Machine-learned estimates follow: all values approximate what the named method would give, and none is a calculation or measurement. Some random noise has been added.

With the estimated HSE06 functional, the neutral-pair binding energy (positive when the pair is more stable than its separate neutral parts) for a complex of As substituting for S and a single C atom replacing S at nearest-neighbour separation in bulk 2H-MoS2 works out to about 0.3 eV.
The estimated HSE06 value of the binding energy for Ge substituting for B and Na substituting for B on neighbouring sites in zinc-blende BAs (remark: all defects neutral) is about 1.5 eV.
For one Bi atom in place of a host O atom and a single Hf interstitial in adjacent positions in the quartz-type GeO2 lattice, we find the estimated HSE06 neutral complex binding energy to be 1.35 eV.
Applied to zinc-blende GaP with interstitial Zn sitting right next to a single S interstitial, estimated HSE06 gives the binding energy (separated minus paired, all defects neutral) as about 2.3 eV.
Result for the S interstitial adjacent to interstitial N in zinc-blende AlAs, estimated HSE06 level, pair binding energy (energy of the isolated neutral defects minus that of the neutral pair): 1.14 eV.
For the P-on-As substitution in the first coordination shell of P occupying one As site in In0.5Ga0.5As, with In and Ga in alternate (001) planes (the real alloy is mostly random), the complex binding energy (sum of the two neutral formation energies minus that of the neutral pair) at the estimated HSE06 level of theory is about 0.1 eV.
Within the estimated HSE06 approximation, the neutral-pair binding energy for the 1NN complex of interstitial Cr with Hf at a site normally held by Si in SiC (P63mc) takes the value about 0.4 eV.
The estimated HSE06 result for the defect-defect binding energy of a single F atom replacing O next to an extra C atom between lattice sites in SnO (P4/nmm) (remark: all defects neutral) is 0.2 eV.
[estimated HSE06] The pairing energy (isolated neutral defects minus neutral pair, positive if bound) for the As-on-O substitution immediately neighbouring C occupying one O site in HfO2 (P21/c) is about 2.46 eV.
Using estimated HSE06, we find that the pair stabilization energy (energy saved by combining two neutral defects into a neutral complex) for a single Fe adatom in the first coordination shell of the V_Mo defect in monolayer MoS2 is about 5.9 eV.
The predicted pair dissociation energy (energy needed to split the neutral pair into isolated neutral defects) for zinc-blende ZnS containing an extra F atom between lattice sites and the Pd_i defect as nearest neighbours, using estimated HSE06, is 2.58 eV.
For the Fe_Al substitutional defect and H on the O sublattice on neighbouring sites in Al2O3 (R-3c), we find the estimated HSE06 binding energy (separated minus paired, all defects neutral) to be 1.26 eV.
According to estimated HSE06, the binding energy (drop in energy from two distant neutral defects to one neutral pair) for the nearest-neighbour configuration of the Sb-on-Se substitution and substitutional Sr on the W site in WSe2 (P63/mmc) equals about 0.4 eV.
If estimated HSE06 is used for HfZrO4 containing substitutional H on the O site and one O atom in an interstitial position as nearest neighbours, the resulting pair dissociation energy (energy needed to split the neutral pair into isolated neutral defects) is about 3.55 eV.
For Be occupying one Mo site directly beside the Sb-on-S substitution in monolayer MoS2, we find the estimated HSE06 pairing energy (isolated neutral defects minus neutral pair, positive if bound) to be 1.51 eV.
Modelling a pair of adjacent defects in ZnSe (F-43m) comprising an interstitial Co atom and one Cl atom in an interstitial position with estimated HSE06, one finds that the neutral binding energy (referenced to the two isolated neutral defects, positive if pairing is favoured) is 2.4 eV.
Property: defect binding energy (pair and separate parts all uncharged, positive means bound); system: the Se_Mo substitutional defect adjacent to a single Li atom replacing Te in monolayer MoTe2; estimated HSE06 value: 2.7 eV.
Density functional theory with estimated HSE06 puts the neutral-pair binding energy for a single Na atom replacing Ti paired with H at a site normally held by O at nearest-neighbour distance in rutile TiO2 at 1.3 eV.
